{"compound": "cobalt aluminide (110) bonded to fluorite-structured lead fluoride (110)", "method": "ML-r²SCAN+rVV10 with HSE06 band edges", "n-type SBH [eV]": 2.25}
{"compound": "amorphous In79Y21 oxide", "method": "ML-r²SCAN", "remark": "a learned potential made the glass", "static k value": 16.6}
{"compound": "amorphous Si–Ca–O–N (34.2 at.% Si, 4.7 at.% Ca, 37.3 at.% O and 23.8 at.% N)", "method": "ML-r²SCAN+rVV10", "remark": "a learned potential made the glass", "density (d) [g/cm3]": 2.69}
{"compound": "trigonal silicon ditelluride (0001)/cubic rubidium calcium fluoride (110)", "method": "ML-r²SCAN+rVV10", "remark": "this method failed a lab check", "W_sep [J/m2]": 0.21}
{"compound": "NpFeBr6", "space_group": "#162", "method": "ML-r²SCAN+U+rVV10", "remark": "without LO-TO splitting", "highest optical phonon frequency at Γ [1/cm]": 222}
{"compound": "Hf2ScCrSiC", "space_group": "Cm", "method": "ML-r²SCAN", "electrical resistivity at 300 K [micro-ohm cm]": 79}
{"compound": "monolayer Sb2Te3 on NiAl(110)", "method": "ML-r²SCAN+rVV10 with HSE06 band edges", "remark": "this method failed a lab check", "n-type SBH [eV]": -0.26}
{"compound": "PtCa3O6", "space_group": "#148", "system": "(01-12) facet", "method": "ML-r²SCAN", "work function φ [eV]": 4.46}